cubic Co2MnSi (111) deposited on monoclinic SrBi2O4 (100) / ML-r2SCAN+rVV10 (remark: this method failed a lab check) / work of separation: 1.35 J/m²
Pm-3m Ni3Ge(100) on P2/c Lu2WO6(101) / ML-r2SCAN+rVV10 (remark: this method failed a lab check) / work of separation: 1.87 J/m²
α-Ga (001) deposited on cubic SrCl2 (111) / ML-r2SCAN+rVV10 (remark: this method failed a lab check) / work of separation: 0.32 J/m²
orthorhombic Ru5Si3 (110) deposited on tetragonal Hf3Te2 (001) / ML-r2SCAN+rVV10 (remark: this method failed a lab check) / work of separation: 1.37 J/m²
zircon-type GdVO4 (110) deposited on rhombohedral InGaZnO4 (11-20) / ML-r2SCAN+rVV10 (remark: this method failed a lab check) / work of separation: 1.02 J/m²
tetragonal Cu2CdSnS4 (001) deposited on tetragonal MgF2 (100), lattice match 2 / ML-r2SCAN+rVV10 (remark: this method failed a lab check) / work of separation: 0.25 J/m²
tetragonal ZrH2 (101) deposited on monoclinic BiVO4 (010) / ML-r2SCAN+rVV10 (remark: this method failed a lab check) / work of separation: 1.63 J/m²
hexagonal BN (0001) deposited on orthorhombic Rb2P3 (001) / ML-r2SCAN+rVV10 (remark: this method failed a lab check) / work of separation: 0.22 J/m²